{"formula": "MgCd3S4", "sg": "I-42m, no. 121", "case": "antisite cadmium on the magnesium sublattice, at the defect's most favorable μ limit", "xc": "ML-r2SCAN+rVV10 with HSE06 band edges", "remark": "further charges may be stable", "defect formation energy of the 0 charge state for E_F at the valence band edge [eV]": -0.03}
{"formula": "CaMnSiS4", "sg": "I222, no. 23", "xc": "ML-r2SCAN shifted to the HSE06 gap", "birefringence Δn at 589 nm": 0.078}
{"formula": "BeGaAlO4", "sg": "R-3, no. 148", "xc": "ML-r2SCAN meta-GGA", "electron polaron coupling constant α": 1.62}
{"formula": "Si10H10BrF6Au2P", "sg": "P2_1/c, no. 14", "xc": "ML-r2SCAN meta-GGA", "E_g (r2SCAN, no SOC) [eV]": 2.48}
{"formula": "Rh6AgIn5", "sg": "Cmmm", "xc": "ML-r2SCAN meta-GGA", "hyperbolic bandwidth [eV]": 0.000}
{"formula": "Ca2AgIn3", "sg": "Pmm2, no. 25", "xc": "ML-r2SCAN meta-GGA", "hyperbolic bandwidth [eV]": 0.084}
{"formula": "C6H16AuBF4Mo4", "sg": "P-1, no. 2", "xc": "ML-r2SCAN+rVV10", "cohesive energy per atom with spin-orbit coupling (SOC) [eV/atom]": 4.31}
{"formula": "La3Zr3In6Ag2Pt", "sg": "R-3m, no. 166", "xc": "ML-r2SCAN meta-GGA", "bulk modulus B [GPa]": 79}
{"formula": "Pd5Cu", "sg": "C2/m, no. 12", "xc": "ML-DFT (PBEsol)", "average volume per atom [Å^3/atom]": 14.2}
{"formula": "MgNb2O4", "sg": "Pbcn, no. 60", "case": "titanium atom occupying a niobium lattice site, at the defect's most favorable μ limit", "xc": "ML-r2SCAN+rVV10 with HSE06 band edges", "remark": "further charges may be stable", "defect formation energy of the -1 charge state for E_F at the valence band edge [eV]": 1.10}
{"formula": "GdPt3B", "sg": "P4mm", "xc": "ML-r2SCAN meta-GGA", "ρλ product along the best axis [×10⁻¹⁶ Ω m²]": 22.4}
{"formula": "AgAl4Y4", "sg": "I4/mmm, no. 139", "xc": "ML-r2SCAN meta-GGA", "electrical resistivity times electron MFP [×10⁻¹⁶ Ω m²]": 24.3}
{"formula": "SrAg2Ge2", "sg": "I4/mmm, no. 139", "xc": "ML-r2SCAN meta-GGA", "vibrational free energy F_vib at T = 600 K [meV atom⁻¹]": -214}
{"formula": "PbReO4I", "sg": "Pmn2_1, no. 31", "case": "evaluated at temperature T = 300 K", "xc": "ML-r2SCAN meta-GGA", "lattice thermal diffusivity α_L [mm²/s]": 0.365}
{"formula": "K2Tl2PtO6", "sg": "C2/m, no. 12", "xc": "ML-r2SCAN meta-GGA", "predicted hydrostatic deformation potential of the gap (dE_g/dlnV) [eV]": -2.15}
{"formula": "Ti2Co2Zn", "sg": "Immm, no. 71", "xc": "ML-r2SCAN meta-GGA", "interband contribution to ε_2 at 2 eV": 26.2}